{"formula": "β-Ga₁.₅Al₀.₅O₃–β-Al₀.₅In₀.₂₅Ga₁.₂₅O₃ heterointerface, coherently strained to (−201)-oriented β-Al₀.₇₅Ga₁.₂₅O₃", "xc": "an ML model of a dielectric-dependent hybrid + spin-orbit coupling", "remark": "this method failed a lab check", "electron barrier from the first layer into the second [eV]": -0.12}
{"formula": "La₀.₅Bi₀.₅Al₀.₇₅Sc₀.₂₅O₃–Y₀.₅La₀.₅ScO₃ heterointerface, coherently strained to (001)-oriented Ca₀.₅Pb₀.₅SnO₃", "xc": "an ML model of a dielectric-dependent hybrid + spin-orbit coupling", "remark": "this method failed a lab check", "electron barrier from the first layer into the second [eV]": 1.82}
{"formula": "Bi₀.₅La₀.₅LuO₃–KSb₀.₅Ta₀.₅O₃ heterointerface, coherently strained to (001)-oriented Sr₀.₅Pb₀.₅Zr₀.₅Sn₀.₅O₃", "xc": "an ML model of a dielectric-dependent hybrid + spin-orbit coupling", "remark": "this method failed a lab check", "electron barrier from the first layer into the second [eV]": -0.71}
{"formula": "SrHfO3/SrHf0.25Ti0.75O3 on BiScO3(001)", "xc": "an ML model of a dielectric-dependent hybrid + spin-orbit coupling", "remark": "this method failed a lab check", "electron barrier from the first layer into the second [eV]": -2.17}
{"formula": "β-Al₁.₂₅In₀.₂₅Ga₀.₅O₃–β-Ga₀.₇₅Al₁.₂₅O₃ heterointerface, coherently strained to (−201)-oriented β-Al₁.₅In₀.₅O₃", "xc": "an ML model of a dielectric-dependent hybrid + spin-orbit coupling", "remark": "this method failed a lab check", "electron barrier from the first layer into the second [eV]": 0.23}
{"formula": "NaTaO₃–KTaO₃ heterointerface, coherently strained to (001)-oriented Ba₀.₅Sr₀.₅TiO₃", "xc": "an ML model of a dielectric-dependent hybrid + spin-orbit coupling", "remark": "this method failed a lab check", "electron barrier from the first layer into the second [eV]": -0.39}
{"formula": "Sr₀.₅Pb₀.₅Zr₀.₅Hf₀.₅O₃–Bi₀.₅La₀.₅InO₃ heterointerface, coherently strained to (001)-oriented BaTiO₃", "xc": "an ML model of a dielectric-dependent hybrid + spin-orbit coupling", "remark": "this method failed a lab check", "electron barrier from the first layer into the second [eV]": 0.01}
{"formula": "β-Ga₀.₅Al₁.₅O₃–β-Al₀.₂₅In₀.₂₅Ga₁.₅O₃ heterointerface, coherently strained to (001)-oriented β-Al₁.₂₅In₀.₂₅Ga₀.₅O₃", "xc": "an ML model of a dielectric-dependent hybrid + spin-orbit coupling", "remark": "this method failed a lab check", "electron barrier from the first layer into the second [eV]": -1.34}